HfO₂ with a crystalline Ti₃ScN₄ overlayer, interfacial oxygen 7 nm⁻² by ML-r2SCAN meta-GGA (remark: a learned potential made the glass; this method failed a lab check) => WF_eff 4.71 eV
SrCd₂Hg₂Te₅ (Cm) by ML-r2SCAN+rVV10 => mh 0.61 mₑ
CdGa4As4S (R3m), Si on Ga's site by ML-DD-RSH-CAM (remark: further charges may be stable) => (1+/0) defect level above the top of the valence band 1.47 eV
phosphorus-nitrogen-hydrogen glass (52 at.% P, 37 at.% N and 11 at.% H, 2.816 g/cc) by ML-r2SCAN meta-GGA (remark: a learned potential made the glass) => εs 11.1
interface between Ru(0001) and Si₂N₂O(010) (sinoite type) by ML-r2SCAN+rVV10 with HSE06 band edges => n-type Schottky barrier height 4.25 eV
Rh4CuZr5 (P4/m) by ML-r2SCAN meta-GGA => bulk elastic modulus 164 GPa
Tl₂MnO₃ (Cmcm), Bi replacing Mn by ML-r2SCAN with HSE06 band edges (remark: further charges may be stable) => (0/1-) defect level above the top of the valence band 1.48 eV
interface between AgMg(110) and CaMoO₄(001) (scheelite type) by ML-r2SCAN+rVV10 (remark: this method failed a lab check) => reversible work per unit area to separate the interface into two free surfaces 0.76 J m-2